Output of a DFT surrogate for real and hypothetical materials

* ordered Mg0.5Hg0.5Se (P3m1, no. 156), S on the Se site (SSe), Δμ at the growth limit of lowest defect ΔHf: ML-r2SCAN+rVV10 with HSE06 band edges (remark: further charges may be stable) formation energy with Fermi level in mid gap 0.1 eV
* Sr3HfGa3SbPbO14 (P321), interstitial Ga: an ML model of the study of a defect (r2SCAN, against HSE06's band edges) (remark: further charges may be stable) defect's formation energy in mid-gap, under the growth that favours it 1.9 eV
* ordered AgGaTe0.5Se1.5 (C2, no. 5), In on the Ga site (InGa), Δμ at the growth limit of lowest defect ΔHf: ML-r2SCAN+rVV10 with HSE06 band edges (remark: further charges may be stable) formation energy with Fermi level in mid gap 0.1 eV
* Nd2(ZrO3)3 (Pnma, no. 62), Y on the Nd site (YNd), Δμ at the growth limit of lowest defect ΔHf: ML-r2SCAN with HSE06 band edges (remark: further charges may be stable) formation energy with Fermi level in mid gap 0.2 eV
* CuHg2InS4 (Pmn21, no. 31), N on the S site (NS), Δμ at the growth limit of lowest defect ΔHf: ML-r2SCAN with HSE06 band edges (remark: further charges may be stable) formation energy with Fermi level in mid gap 3.7 eV
* Ba4Ti3O10 (Fmm2, no. 42), interstitial Li (Li_{i}): an ML model of the study of a defect (r2SCAN, against HSE06's band edges) (remark: further charges may be stable) defect's formation energy in mid-gap, under the growth that favours it -0.2 eV
* ZnWO3F2 (Cmcm), interstitial H, in the growth that favours it most: ML-r2SCAN with HSE06 band edges (remark: further charges may be stable) formation energy with Fermi level in mid gap -0.4 eV
* LaScGe2O7 (C2, no. 5), Cu on the Ge site (CuGe): an ML model of the study of a defect (r2SCAN, against HSE06's band edges) (remark: further charges may be stable) defect's formation energy in mid-gap, under the growth that favours it 2.0 eV
* SrSnO3 (Pm-3m, no. 221), N on the O site (NO), Δμ at the growth limit of lowest defect ΔHf: ML-r2SCAN with HSE06 band edges (remark: further charges may be stable) formation energy with Fermi level in mid gap 2.9 eV
* ordered Ba0.5Sr0.5O (R-3m, no. 166), interstitial H (H_{i}): an ML model of the study of a defect (r2SCAN, against HSE06's band edges) (remark: further charges may be stable) defect's formation energy in mid-gap, under the growth that favours it 0.5 eV
* SrIn2Se4 (Fddd, no. 70), Li on the Sr site (LiSr), Δμ at the growth limit of lowest defect ΔHf: ML-r2SCAN+rVV10 with HSE06 band edges (remark: further charges may be stable) formation energy with Fermi level in mid gap 0.7 eV
* LiTlZrF6 (P-31c, no. 163), vacancy on the Zr sublattice (VZr), Δμ at the growth limit of lowest defect ΔHf: ML-r2SCAN with HSE06 band edges (remark: further charges may be stable) formation energy with Fermi level in mid gap 1.0 eV
* AgCuAl2S4 (I-42m, no. 121), vacancy on the Cu sublattice (VCu), Δμ at the growth limit of lowest defect ΔHf: ML-r2SCAN with HSE06 band edges (remark: further charges may be stable) formation energy with Fermi level in mid gap -0.5 eV
* Cu2CdGeSe3S (Cm, no. 8), Ni on the Cu site (NiCu), Δμ at the growth limit of lowest defect ΔHf: ML-r2SCAN with HSE06 band edges (remark: further charges may be stable) formation energy with Fermi level in mid gap 0.6 eV
* CeSb3Te6 (R-3m, no. 166), antisite Te on the Ce sublattice (TeCe), Δμ at the growth limit of lowest defect ΔHf: ML-r2SCAN+rVV10 with HSE06 band edges (remark: further charges may be stable) formation energy with Fermi level in mid gap 1.1 eV
* Dy3CuGeSe7 (P63, no. 173), Nb on the Dy site (NbDy), Δμ at the growth limit of lowest defect ΔHf: ML-r2SCAN with HSE06 band edges (remark: further charges may be stable) formation energy with Fermi level in mid gap 1.7 eV
* Sr2LaV3O9 (C2/m, no. 12), Sm on the Sr site (Sm_{Sr}), Δμ at the growth limit of lowest defect ΔHf: ML-r2SCAN with HSE06 band edges (remark: further charges may be stable) formation energy with Fermi level in mid gap -0.5 eV
* Ga3AlO6 (R-3), Cl on O's site, in the growth that favours it most: ML-r2SCAN with HSE06 band edges (remark: further charges may be stable) formation energy with Fermi level in mid gap 2.1 eV
* La2MgO2Se2 (Pm, no. 6), Ti on the O site (TiO), Δμ at the growth limit of lowest defect ΔHf: ML-r2SCAN+rVV10 with HSE06 band edges (remark: further charges may be stable) formation energy with Fermi level in mid gap 2.7 eV
* SnGeTe3 (P21/c, no. 14), vacancy on the Sn sublattice (VSn), Δμ at the growth limit of lowest defect ΔHf: ML-r2SCAN+rVV10 with HSE06 band edges (remark: further charges may be stable) formation energy with Fermi level in mid gap 0.2 eV
* SrGa2P2 (P63/mmc), O on P's site, in the growth that favours it most: ML-r2SCAN+rVV10 with HSE06 band edges (remark: further charges may be stable) formation energy with Fermi level in mid gap 2.1 eV
* Y6WO12 (R-3, no. 148), Mg on the Y site (MgY): an ML model of the study of a defect (r2SCAN, against HSE06's band edges) (remark: further charges may be stable) defect's formation energy in mid-gap, under the growth that favours it 0.9 eV
* AgAl3As2Te2 (P-4m2, no. 115), Cr on the Al site (CrAl), Δμ at the growth limit of lowest defect ΔHf: ML-r2SCAN+rVV10 with HSE06 band edges (remark: further charges may be stable) formation energy with Fermi level in mid gap 1.0 eV
* ScSbTe3 (Pnma), Mg on Sc's site, in the growth that favours it most: ML-r2SCAN+rVV10 with HSE06 band edges (remark: further charges may be stable) formation energy with Fermi level in mid gap 0.1 eV